Surrogate-model predictions

Crystal	Symmetry	System	Functional	E_bind for (Y_Hf-Cuᵢ)× from Y_Hf′ + Cuᵢ• (positive if bound) [eV]
orthorhombic HfO₂	Pca2₁, orthorhombic	Cu-Y pair (Cuᵢ–Y_Hf)	ML-estimated HSE06	0.3